Machine-learning estimates, not calculations

| Crystal | Functional | Remark | Result |
|---|---|---|---|
| orthorhombic PtGe$_2$(110)/cubic TiPtGe(100) | ML-estimated r²SCAN+rVV10 | this method failed a lab check: work of separation | interface separation energy 2.3 J m⁻² |
| monoclinic Pd$_7$Se$_2$(10$\bar{1}$)/layered perovskite Ca$_3$Ti$_2$O$_7$(100) | ML-estimated r²SCAN+rVV10 | this method failed a lab check: work of separation | interface separation energy 1.2 J m⁻² |
| hexagonal Be(0001)/cubic AuZn(110) | ML-estimated r²SCAN+rVV10 | - | interface separation energy 2.3 J m⁻² |
| orthorhombic LaRh(010)/chalcopyrite AgInTe$_2$(001) | ML-estimated r²SCAN+rVV10 | this method failed a lab check: work of separation | interface separation energy 1.9 J m⁻² |
| L12 VRh$_3$(111)/face-centered cubic Au(111) | ML-estimated r²SCAN+rVV10 | - | interface separation energy 3.2 J m⁻² |
| tetragonal CuAl$_2$(110)/half-Heusler TaRuSb(110) | ML-estimated r²SCAN+rVV10 | this method failed a lab check: work of separation | interface separation energy 2.8 J m⁻² |
| rhombohedral perovskite LaCuO$_3$(11$\bar{2}$0)/orthorhombic CaZrO$_3$(100) | ML-estimated r²SCAN+rVV10 | this method failed a lab check: work of separation | interface separation energy 2.8 J m⁻² |
| orthorhombic ZrTe$_5$(010)/orthorhombic Y$_3$Ge$_5$(010) | ML-estimated r²SCAN+rVV10 | - | interface separation energy 0.7 J m⁻² |
| cubic Laves phase YRh$_2$(111)/matlockite-type CaHBr(001) | ML-estimated r²SCAN+rVV10 | this method failed a lab check: work of separation | interface separation energy 0.7 J m⁻² |
| rhombohedral RbYS$_2$(11$\bar{2}$0)/rhombohedral Sb$_2$Te$_3$(0001) | ML-estimated r²SCAN+rVV10 | - | interface separation energy 0.3 J m⁻² |
| P-3m1 CaCd2Sb2(0001) on Pm-3m SrTiO3(100) | ML-estimated r²SCAN+rVV10 | - | interface separation energy 0.8 J m⁻² |
| monoclinic TaSe$_3$(10$\bar{1}$)/rhombohedral KErS$_2$(0001) | ML-estimated r²SCAN+rVV10 | this method failed a lab check: work of separation | interface separation energy 0.3 J m⁻² |
| cubic Nb$_3$Sn(111)/cubic Si(111) | ML-estimated r²SCAN+rVV10 | this method failed a lab check: work of separation | interface separation energy 3.7 J m⁻² |
| cubic Laves phase YRh$_2$(111)/trigonal La$_2$O$_2$S(0001) | ML-estimated r²SCAN+rVV10 | this method failed a lab check: work of separation | interface separation energy 1.6 J m⁻² |
| hexagonal Mg(10$\bar{1}$0)/cubic CaF$_2$(110) | ML-estimated r²SCAN+rVV10 | this method failed a lab check: work of separation | interface separation energy 0.6 J m⁻² |
| film of Hf(0001) on ruthenium diboride-type RuB$_2$(210) | ML-estimated r²SCAN+rVV10 | this method has passed no lab check, and failed one on pairs that react | work of interfacial separation per unit area 5 J m⁻² |